Crystal, Symmetry, Method, Result
Mn₂Al₆CoIr₃, P4̄m2, ML-r2SCAN, plasma energy ħω_p 3.60 eV
V₆Cr₂GaSn₄W₂, P6̄, ML-r2SCAN, r2SCAN plasma frequency 1.95 eV
Pu₃Ge₂Br₃, C222₁, ML-r²SCAN+rVV10, plasma energy ħω_p 0.73 eV
ZrTa₃Pd₂, P4mm, ML-r2SCAN, plasma energy ħω_p 4.45 eV
Y₂RuZn₄Al₃, P4̄m2, ML-r2SCAN, plasma energy ħω_p 4.02 eV
K2La12Hf3C2N17, Pmmm, ML-r2SCAN, plasma energy ħω_p 1.52 eV
Pt₅ZnP, P4/mmm, ML-r2SCAN, plasma energy ħω_p 4.48 eV
SmCu₉Zn₄, I4/mcm, ML-r2SCAN, r2SCAN plasma frequency 4.61 eV
Y2CrBrS, P4/mmm, ML-r2SCAN, plasma energy ħω_p 3.16 eV
Ba₄ZnIn, P4/mmm, ML-r2SCAN, plasma energy ħω_p 2.71 eV
SrHfPd₂, P4/mmm, ML-r2SCAN, plasma energy ħω_p 4.50 eV
HfTiBi₄, I422, ML-r²SCAN+rVV10, plasma energy ħω_p 2.15 eV
Ce4Y3Sn4, Immm, ML-r2SCAN, plasma energy ħω_p 1.56 eV
Ta₄NbCuPd₂C₈, P3̄m1, ML-r2SCAN, plasma energy ħω_p 3.53 eV
La₂Rh₇, P6₃/mmc, ML-r2SCAN, plasma energy ħω_p 3.54 eV
Sr₂CaInSiHg₂, I4̄c2, ML-r²SCAN+rVV10, plasma energy ħω_p 2.98 eV
CrAlTa, P-6m2, "ML-r²SCAN, from the Fermi surface", average plasma frequency ω_p 2.48 eV
Sc2NiAs, P21/m, ML-r2SCAN, r2SCAN plasma frequency 2.83 eV
V₄SbTe₈, F4̄3m, "ML-r²SCAN+rVV10, from the Fermi surface", average plasma frequency ω_p 1.38 eV
YCoRu₂Ga₄, R3̄m, ML-r2SCAN, plasma energy ħω_p 3.41 eV
Au₅Al, Cmmm, ML-r2SCAN, plasma energy ħω_p 7.32 eV
LiYb₂InGe₂, Pnma, ML-r2SCAN, plasma energy ħω_p 1.11 eV
La₂Sc₈NbIn₄, R3, ML-r2SCAN, plasma energy ħω_p 1.44 eV
Sr₂PdPt₃Sn₂, P3m1, ML-r2SCAN, plasma energy ħω_p 5.50 eV